Rough figures, taken from calculations and perturbed at random

In2O3 (space group Ia-3), migration of interstitial gold, bixbyite, charge +3
functional: approximate HSE06
activation energy for migration (in all three dimensions): 1.15 eV

α-quartz SiO2, Ge_Si-O_i complex
functional: approximate HSE06
binding energy (positive if they attract) (Ge_Si(0) + O_i(-2) → Ge_Si–O_i(-2)): 0.43 eV